Estimated by a model fitted to DFT

C on Al's site next to interstitial Fe in alpha-Al2O3 in R-3c was studied in estimated HSE06, where its association energy for C_Al^{-1} + Fe_i^{+1} ⇌ (C_Al-Fe_i)^{0} (isolated defects minus complex) equals 3.15 eV. Within ML-HSE06, substitutional nitrogen on the oxygen site complexed with substitutional molybdenum on the gallium site in beta-Ga2O3 in C2/m is found to have an association energy for Fermi level at the host's own trapped hole's level (isolated defects minus complex) of -3.26 eV. Sn on C's site next to interstitial N in 3C-SiC in F-43m was studied in ML-HSE06, where its association energy for neutral defects (isolated defects minus complex) equals 0.06 eV. Copper at an interstitial site complexed with the hafnium vacancy in m-HfO2 was studied in ML-predicted HSE06, where its association energy for V_Hf^{-1} + Cu_i^{+2} ⇌ (V_Hf-Cu_i)^{+1} (isolated defects minus complex) equals 2.9 eV. Within estimated HSE06, Ga on S's site next to a vacancy of Mo in 2H-MoS2 in P63/mmc is found to have an association energy for Ga_S^{0} + V_Mo^{-1} ⇌ (Ga_S-V_Mo)^{-1} (isolated defects minus complex) of 2.72 eV. Sodium at an interstitial site complexed with substitutional sulfur on the oxygen site in zircon-type HfSiO4 was studied in ML-HSE06, where its association energy for S_O^{+4} + Na_i^{+1} ⇌ (S_O-Na_i)^{+5} (isolated defects minus complex) equals -1.1 eV. Cu on Ga's site next to interstitial F in wurtzite GaN in P63mc was studied in estimated HSE06, where its association energy for Cu_Ga^{-2} + F_i^{-1} ⇌ (Cu_Ga-F_i)^{-3} (isolated defects minus complex) equals -0.76 eV. Within surrogate HSE06, the tungsten vacancy complexed with substitutional aluminum on the tungsten site in 2H-WS2 in P63/mmc is found to have an association energy for Al_W^{-1} + V_W^{-1} ⇌ (Al_W-V_W)^{-2} (isolated defects minus complex) of 0.73 eV. Substitutional nitrogen on the oxygen site complexed with substitutional lithium on the magnesium site in MgO was studied in ML-predicted HSE06, where its association energy for Li_Mg^{-1} + N_O^{0} ⇌ (Li_Mg-N_O)^{-1} (isolated defects minus complex) equals 0.19 eV. Chromium at an interstitial site complexed with substitutional tantalum on the silicon site in β-Si3N4 in P63/m was studied in ML-HSE06, where its association energy for neutral defects (isolated defects minus complex) equals 1.52 eV. Within ML-HSE06, Hf on Ga's site next to Sn on Ga's site in zinc-blende GaAs in F-43m is found to have an association energy for neutral defects (isolated defects minus complex) of -0.26 eV. P on Si's site next to interstitial Cu in α-quartz SiO2 in P3221 was studied in surrogate HSE06, where its association energy for P_Si^{+1} + Cu_i^{-1} ⇌ (P_Si-Cu_i)^{0} (isolated defects minus complex) equals 2.72 eV. Within ML-predicted HSE06, Ge on Ga's site next to Sb on Ga's site in InGaZnO4 in P2/m (an ordered alloy) is found to have an association energy for Fermi level at the conduction band minimum (isolated defects minus complex) of -0.64 eV. Ag on Si's site next to Ga on Si's site in diamond cubic Si in Fd-3m was studied in ML-HSE06, where its association energy for Ag_Si^{+1} + Ga_Si^{-1} ⇌ (Ag_Si-Ga_Si)^{0} (isolated defects minus complex) equals 1.16 eV. Within surrogate HSE06, a tellurium interstitial complexed with substitutional carbon on the tellurium site in ZnTe is found to have an association energy for neutral defects (isolated defects minus complex) of 1.8 eV. Substitutional calcium on the zinc site complexed with substitutional boron on the zinc site in ZnO was studied in surrogate HSE06, where its association energy for Fermi level at the conduction band minimum (isolated defects minus complex) equals 0.29 eV.